# Surrogate-model predictions (not calculations)

BaLa2Ga2Pt2I10 (C2, no. 5); ML-r2SCAN+rVV10; conduction-band effective mass: 1.28 m₀
Lu2TeIrI7 (P2_1/c, no. 14); ML-r2SCAN+rVV10; conduction-band effective mass: 1.64 m₀
Cs6OBr4 (R-3c, no. 167); ML-r2SCAN+rVV10; conduction-band effective mass: 0.41 m₀
NaTi2Cl9 (P6_3/m, no. 176); ML-r2SCAN+U+rVV10; conduction-band effective mass: 8.3 m₀
C30H20Co2Cu6O8 (P-1, no. 2); ML-r2SCAN+rVV10; conduction-band effective mass: 6.1 m₀
SrGd2SnO6 (R-3); ML-r2SCAN; conduction-band effective mass: 0.51 m₀
KLiBeZn7O9 (P-1, no. 2); ML-r2SCAN; conduction-band effective mass: 0.33 m₀
Ni(VO)2(ThO4)2·4H2O (I4/m, no. 87); ML-r2SCAN+U; conduction-band effective mass: 7.4 m₀
BaSeO3 (P2_1/m, no. 11); ML-r2SCAN; conduction-band effective mass: 1.41 m₀
Ta12O29(SeO4) (C2, no. 5); ML-r2SCAN; conduction-band effective mass: 0.97 m₀
Mg(BrO3)(OH) (Pnma); ML-r2SCAN+rVV10; conduction-band effective mass: 1.85 m₀
CaGeTe2 (Pm, no. 6); ML-r2SCAN; conduction-band effective mass: 0.28 m₀
Ba4SnP4 (P-43n, no. 218); ML-r2SCAN+rVV10; conduction-band effective mass: 1.51 m₀
Na2ZrMo3O12 (C2/c, no. 15); ML-r2SCAN; conduction-band effective mass: 4.0 m₀
C7H13O3 (P-1, no. 2); ML-r2SCAN+rVV10; conduction-band effective mass: 4.7 m₀
AlO(OH) (P6_3/mmc, no. 194); ML-r2SCAN+U+rVV10; conduction-band effective mass: 0.44 m₀